the TiS₂–ML MoSe₂ interface was studied in ML-r²SCAN+rVV10 with HSE06 band edges (remark: this method failed a lab check), where its Ec − EF at the interface equals 1.73 eV.
Within ML-r²SCAN+rVV10 with HSE06 band edges, the ZrSiSe–ML GaSe interface (remark: this method failed a lab check) is found to have an Ec − EF at the interface of 1.60 eV.
monolayer WSi2N4 on TaC(100) was studied in ML-r²SCAN+rVV10 with HSE06 band edges (remark: this method failed a lab check), where its Ec − EF at the interface equals 0.39 eV.
the Ti (10-11)–ML MoS₂ interface was studied in ML-r²SCAN+rVV10 with HSE06 band edges (remark: this method failed a lab check), where its Ec − EF at the interface equals 1.01 eV.
Within ML-r²SCAN+rVV10 with HSE06 band edges, monolayer ZrSe3 on TiS2 (remark: this method failed a lab check) is found to have an Ec − EF at the interface of 1.04 eV.
Within ML-r²SCAN+rVV10 with HSE06 band edges, the ZrSiS–ML WSe₂ interface (remark: this method failed a lab check) is found to have an Ec − EF at the interface of 1.35 eV.
Within ML-r²SCAN+rVV10 with HSE06 band edges, the Td-MoTe₂–ML GaTe interface (remark: this method failed a lab check) is found to have an Ec − EF at the interface of 1.21 eV.
Within ML-r²SCAN+rVV10 with HSE06 band edges, the Au (111)–ML BiOBr interface (remark: this method failed a lab check) is found to have an Ec − EF at the interface of -0.08 eV.
the PdTe₂–ML GaS interface was studied in ML-r²SCAN+rVV10 with HSE06 band edges (remark: this method failed a lab check), where its Ec − EF at the interface equals 1.12 eV.
Within ML-r²SCAN+rVV10 with HSE06 band edges, the In (001)–ML WSe₂ interface (remark: this method failed a lab check) is found to have an Ec − EF at the interface of 0.67 eV.
the Cu (111)–ML BiOBr interface was studied in ML-r²SCAN+rVV10 with HSE06 band edges (remark: this method failed a lab check), where its Ec − EF at the interface equals -0.41 eV.
Within ML-r²SCAN+rVV10 with HSE06 band edges, the ZrN (100)–ML SnS₂ interface (remark: this method failed a lab check) is found to have an Ec − EF at the interface of 0.18 eV.
the Ti (10-11)–ML SnS₂ interface was studied in ML-r²SCAN+rVV10 with HSE06 band edges (remark: this method failed a lab check), where its Ec − EF at the interface equals 0.81 eV.
Within ML-r²SCAN+rVV10 with HSE06 band edges, the Re (0001)–ML h-BN interface (remark: this method failed a lab check) is found to have an Ec − EF at the interface of 2.15 eV.
monolayer ZrNCl on TaSe2 was studied in ML-r²SCAN+rVV10 with HSE06 band edges (remark: this method failed a lab check), where its Ec − EF at the interface equals 0.99 eV.
Within ML-r²SCAN+rVV10 with HSE06 band edges, the Pt₃Sn (111)–ML ZrNCl interface (remark: this method failed a lab check) is found to have an Ec − EF at the interface of 0.40 eV.